Estimated by a model fitted to DFT

Compound; Theory; Remark; Work of separation [J/m2]
Cu₂O (110) with a SrN₆ (011) overlayer; ML-estimated r2SCAN+rVV10; -; 0.93
MnGa (001) with a Sc₅Ge₃ (0001) overlayer; ML-estimated r2SCAN+rVV10; -; 2.84
BaSiN₂ (010) with a Ho (0001) overlayer; ML-estimated r2SCAN+rVV10; this method failed a lab check: work of separation; 1.02
LaMg (110) with a Zr₃O (11-23) overlayer; ML-estimated r2SCAN+rVV10; -; 2.25
C (001) (diamond type) with a Ni (001) overlayer; ML-estimated r2SCAN+rVV10; this method failed its lab check; 3.68
NbAu₂ (10-10) with a Co₂MnSi (110) overlayer; ML-estimated r2SCAN+rVV10; -; 4.03
Pm-3m TmMg(100) on Pmc21 AlInN2(010) [wurtzite (10-10)]; ML-estimated r2SCAN+rVV10; this method failed a lab check: work of separation; 3.19
Cr₃C (011) with a PtGe (011) overlayer; ML-estimated r2SCAN+rVV10; -; 3.29
InGaO₃ (0001) with a Ca₃GeO (110) overlayer; ML-estimated r2SCAN+rVV10; -; 2.08
Pd₃Te₂ (010) with a Ti (0001) overlayer; ML-estimated r2SCAN+rVV10; -; 3.51
Pd₄Se (100) with a Ti₃Ge (101) overlayer; ML-estimated r2SCAN+rVV10; -; 4.62
Y₂C₃ (100) with a HoTe (100) overlayer; ML-estimated r2SCAN+rVV10; -; 1.4
thortveitite-structured Y₂Si₂O₇ (111) with a Sr (111) overlayer; ML-estimated r2SCAN+rVV10; this method failed a lab check: a work of adhesion's change between two substrates; 0.94
TaRuSb (100) with a TiN (100) overlayer; ML-estimated r2SCAN+rVV10; this method failed a lab check: work of separation; 2.08
PdCoO₂ (01-12) with a ZrH₂ (112) overlayer; ML-estimated r2SCAN+rVV10; -; 2.7
B (10-11) with a Mo₂N (100) overlayer; ML-estimated r2SCAN+rVV10; this method failed a lab check: work of separation; 3.43